A fitted model's guesses for possibly hypothetical materials:

ML-DFT-r2SCAN run on monoclinic Mg26In6Ag5 [C2/m] finished: bulk modulus = 48 GPa
ML-DFT-PBEsol run on cubic La3Au2Ga3O12 [Ia-3d] finished: bulk modulus = 145 GPa
ML-DFT-r2SCAN run on MgSi7C7 [P3m1] finished: bulk modulus = 203 GPa
ML-DFT-r2SCAN run on LaCo2Cu3 [Cmmm] finished: bulk modulus = 115 GPa
ML-DFT-r2SCAN run on orthorhombic NiCo [Pmmn] finished: bulk modulus = 223 GPa
ML-DFT-r2SCAN run on tetragonal Au5In2P [P4/n] finished: bulk modulus = 97 GPa
ML-DFT-r2SCAN run on tetragonal ErFe8Al4 [I4/mmm] finished: bulk modulus = 123 GPa
ML-DFT-r2SCAN run on orthorhombic LaSc7Al24N32 [Cmm2] finished: bulk modulus = 184 GPa